A fitted model's guesses for real and hypothetical materials.

Crystal & Space group & Case & Functional & IP [eV] \\
\hline
TiHf$_3$Ge$_2$O$_{13}$(311) surface & C2/m & - & ML-r2SCAN meta-GGA & 6.92 \\
Mg2Ge3O8 & P63mc & (11-20) surface & ML-r2SCAN+U & 7.28 \\
NaCl2 & P63/mmc & (11-20) surface & ML-r2SCAN+D4 & 6.90 \\
PbYAgS$_3$ (lead yttrium silver sulfide) & Pnma & (103) face & ML-r2SCAN+rVV10 & 5.19 \\
Co$_2$TiCa$_2$B$_2$CO$_{12}$(0001) surface & R-3 & - & ML-DFT-LDA & 5.54 \\
tellurium disulfide (TeS$_2$) & R-3m & (0001) face & ML-r2SCAN+D4 & 6.21 \\
Na$_2$PdH$_4$ (sodium palladium hydride) & Cccm & (310) face & ML-r2SCAN+rVV10 & 4.78 \\
(101) PbMg2GeN4 surface & Pmn2_1 & - & ML-r2SCAN meta-GGA & 4.85 \\